formula, space group, case, functional, remark, result
CuGaF6, C2/m, at 300 K, ML-r²SCAN+rVV10, -, isotope-pure lattice thermal conductivity (LTC) 9 W/(m·K)
In3Cu2Hf3, P-62m, -, ML-r²SCAN, -, ΔEf -0.2 eV per atom
PbZrKF7, Pmna, -, ML-PBE0, without LO-TO splitting, highest optical phonon frequency at Γ 550 cm^-1
ZrHf2SrN4, P-3m1, -, ML-r²SCAN, -, average linear thermal expansion coefficient at 300 K 7 ppm/K
PdNiCeP2, C2/m, -, ML-HSE, -, estimated band gap Eg 0.0 eV
Y4N2O3, C2/m, -, ML-r²SCAN, -, low-frequency dielectric constant 16
Ge(TiO3)2, P21/c, (011) surface, ML-r²SCAN, -, ionization energy 8.0 eV
Fm-3m RbCl(100) on Fm-3m SrF2(111), -, -, ML-r²SCAN+rVV10 with HSE06 band edges, -, VBO (film − the substrate) 2.0 eV
D03-ordered triiron aluminide (100) on top of ferroelectric orthorhombic hafnium oxide (100), -, -, ML-r²SCAN+rVV10, this method failed a lab check, work of interfacial separation 2.1 J/m²
Bi2TlK2F10, Pmmm, -, ML-r²SCAN, -, B0 58 GPa
scheelite RuRbO4, -, T/K = 300, ML-r²SCAN, -, isotope-pure lattice thermal conductivity (LTC) 0.8 W/(m·K)
TiCo2Ga on β-Ga2O3(100), -, -, ML-r²SCAN with HSE06 band edges, this method failed a lab check, electron barrier height 0.1 eV
Ag2Ge4O9, C2/m, H_i defect, ML-HSE, further charges may be stable, E(0/-1) - E_VBM 2.5 eV
"F-43m ZnTe(110) on Pna21 CdP2(100), fit 2", -, -, ML-r²SCAN+rVV10, this method failed a lab check, work of interfacial separation 0.5 J/m²
melt-quenched amorphous Ti27Ga16Se57, -, -, ML-r²SCAN with HSE06's shift, a learned potential made the glass; this method failed a lab check, estimated Tauc band gap 1.8 eV
TbMn2Te4, R3m, -, ML-r²SCAN+rVV10, 4f levels left out, estimated band gap Eg 0.0 eV